Within ML-DFT (r2SCAN), the (10-12) surface of ZrN (P63/mmc) is found to have a work function of 3.55 eV.
Within ML-r²SCAN with HSE06 band edges, the Ti₃AlC₂/diamond(110) interface (remark: this method failed a lab check) is found to have an electron barrier of 4.52 eV.
Np₂NiIr₃(101̄7) surface (R3̄m, No. 166) was studied in ML-DFT (r2SCAN), where its work function equals 3.52 eV.
Within ML-r²SCAN+rVV10, a tetragonal NbAs(001)/monoclinic TaTe₂(201̄) junction (remark: this method failed a lab check) is found to have a work of separation of 2.14 J/m².
the Sb(0001)/rhombohedral trifluoride-type AlF₃(101̄0) interface was studied in ML-r²SCAN+rVV10 with HSE06 band edges, where its electron barrier equals 2.19 eV.
amorphous Ge₀.₅₃Si₀.₁₇Te₀.₃ was studied in ML-r²SCAN+rVV10 (remark: a learned potential made the glass), where its Young's modulus equals 50.6 GPa.
Within ML-DFT (r2SCAN), SrMg₃Ge₅B₂₄ (C2/m, No. 12) is found to have a hole mass of 0.75 m_e.
The (010) surface of Cu2Nb2O7 (P-1) (from the bulk band edges) was studied in ML-hybrid DFT (HSE06), where its ionization energy equals 8.04 eV.
amorphous Si–B–N (16 at.% Si, 78 at.% B and 6 at.% N, ρ = 2.446 g/cm³) was studied in ML-r²SCAN+rVV10 (remark: a learned potential made the glass), where its Young's modulus equals 261 GPa.
PbY₄Te₃ (I4/mmm, No. 139) was studied in ML-r²SCAN+rVV10, from the Fermi surface, where its mean plasma frequency equals 4.11 eV.
a chalcopyrite CuInTe₂(103)/hexagonal WSe₂(0001) junction was studied in ML-r²SCAN+rVV10 (remark: this method failed a lab check), where its work of separation equals 0.21 J/m².
CuSnNiS₃ (Cmcm, No. 63) was studied in ML-DFT (r2SCAN), where its estimated band gap equals 0.00 eV.
Sn3Zr on amorphous Al2O3 was studied in ML-DFT (r2SCAN) (remark: a learned potential made the glass; this method failed a lab check), where its effective work function equals 4.23 eV.
Ga₁₆Si₃Ir₈Ru₄Au₈ (Pna2₁, No. 33) was studied in ML-DFT (r2SCAN), where its bulk modulus equals 172 GPa.
Within ML-r²SCAN with HSE06 band edges, a Ba-on-K substitution (Ba_{K}) in KNaLaNbO₅ (P4/nmm, No. 129) (remark: further charges may be stable) is found to have a transition level above valence band (+1/0) of 4.22 eV.
Zr₆Rh₅Cu (Immm, No. 71) was studied in ML-DFT (r2SCAN), where its plasma frequency equals 4.46 eV.